ML estimates for real and hypothetical materials (not simulated directly)

Na(110) on ZnAl2O4(001) (spinel structure) by ML-r²SCAN+rVV10 with HSE06 band edges -> electron barrier 1.25 eV
Er7HoBa8O32 in P21/c by ML-DFT (r2SCAN) (remark: without LO-TO splitting) -> highest zone-center phonon frequency 1036 cm⁻¹